Approximate values from a learned model for possibly hypothetical materials.

Task: estimate the ML-DFT (r2SCAN) result for a (001)-oriented surface of SbCu$_{4}$Ge [P4/nmm, #129].
Answer: surface energy 0.41 J/m2

Task: estimate the ML-DFT (r2SCAN) result for LaTeO$_{4}$F [C2/m, #12].
Answer: static permittivity 8.0

Q: What does ML-r2SCAN+rVV10 give for amorphous Ti81Al17Ga2 oxynitride with 62% N (remark: a learned potential made the glass)?
A: The Young's modulus is 168 GPa.

Task: estimate the ML-DFT (r2SCAN) result for the Na/AlGaN$_{2}$ (10-10) metal-semiconductor junction.
Answer: interface energy 1.34 J/m²

Task: estimate the ML-hybrid DFT (HSE06) result for CdGa4S7 [P63/m].
Answer: electronic permittivity 5.16

Q: What does ML-r2SCAN+rVV10 give for a (210)-oriented surface of V$_{3}$Si [P4$_{2}$/n, #86]?
A: The work function is 4.23 eV.

Q: What does ML-r2SCAN+rVV10 with HSE06 band edges give for CoF$_{2}$ (110) (P4$_{2}$/mnm) contacted by Nb$_{3}$Al$_{2}$C (110) (P4$_{1}$32) (remark: this method failed a lab check)?
A: The electron barrier is 2.30 eV.

Task: estimate the ML-r2SCAN+rVV10 with HSE06 band edges result for ZnS (110) (F-43m) contacted by RuO$_{2}$ (110) (P4$_{2}$/mnm) (remark: this method failed a lab check).
Answer: electron barrier 2.19 eV

Q: What does ML-r2SCAN+rVV10 give for V$_{6}$Si$_{5}$ (110) (Ibam) on a V$_{6}$C$_{5}$ (10-12) (P3$_{1}$12) substrate (remark: this method failed a lab check)?
A: The work of separation is 4.04 J/m².

Q: What does ML-DFT (r2SCAN) give for Co at infinite dilution in W [Pm-3n, #223]?
A: The heat of solution from its element is 0.76 eV.

Task: estimate the ML-r2SCAN+U result for Mn$_{2}$BVO$_{6}$ [P1, #1].
Answer: shear modulus 57 GPa

Task: estimate the ML-r2SCAN+rVV10 result for Pt (100) (Fm-3m) on a ScF$_{3}$ (110) (Pm-3m) substrate (remark: this method failed a lab check).
Answer: work of separation 0.55 J/m²

Q: What does ML-r2SCAN with HSE06 band edges give for a vanadium self-interstitial in V$_{4}$CdO$_{11}$ [C2/m, #12] (in the growth that favours it most) (remark: further charges may be stable)?
A: The formation energy with Fermi level in mid gap is 0.09 eV.

Task: estimate the ML model of a learned potential result for amorphous Se50Sb13S37.
Answer: density 3.76 g/cm³

Task: estimate the ML-DFT (r2SCAN) result for Cu$_{18}$La$_{2}$Si$_{2}$C [P4/mmm, #123].
Answer: energy of formation -0.12 eV/atom

Q: What does an ML model of a calculation of effective masses (r2SCAN on HSE06's structure, without spin-orbit coupling) give for LiTlC$_{4}$N$_{4}$ [P-43m, #215]?
A: The mean hole mass is 7.2 mₑ.

Task: estimate the ML-DFT (r2SCAN) result for an In$_{3}$Pt gate on a-SiO$_{2}$ (remark: a learned potential made the glass; this method failed a lab check).
Answer: effective work function 3.99 eV

Q: What does ML-DFT (r2SCAN) give for the Ti$_{5}$Ge$_{3}$/GaAs (110) metal-semiconductor junction?
A: The interface energy is 0.56 J/m².

Task: estimate the ML-r2SCAN, quasi-harmonic to first order result for Ca2Be7GaSn8N17 [P-4m2].
Answer: mean linear thermal expansion at 300 K by r2SCAN 5.9 10⁻⁶/K

Q: What does ML-r2SCAN+rVV10 give for glassy Zn-Zr-O (cation ratio Zn:Zr = 91:9) (remark: a learned potential made the glass)?
A: The density is 5.53 g/cm³.

Q: What does ML-r2SCANh give for Be8Ge4Sn4SbP15 [P1]?
A: The energy of formation is -0.29 eV/atom.

Q: What does ML-r2SCAN with hybrid band edges give for a-La$_{0.8}$Ta$_{0.2}$Te$_{1.7}$ on a 4H-SiC substrate (remark: a learned potential made the glass; this method failed a lab check)?
A: The electron barrier is 0.21 eV.

Task: estimate the ML-HSE06 on a learned potential's paths result for diffusion of interstitial Al in ordered Ga$_{0.5}$Al$_{0.5}$As [P-4m2, #115] (ion charge: 3, path: the easiest).
Answer: migration barrier 1.01 eV

Q: What does ML-r2SCAN+rVV10 with HSE06 band edges give for the Li$_{2}$Se (111) (Fm-3m)/PtS (110) (P4$_{2}$/mbc) heterojunction?
A: The valence offset (film less substrate) is -0.67 eV.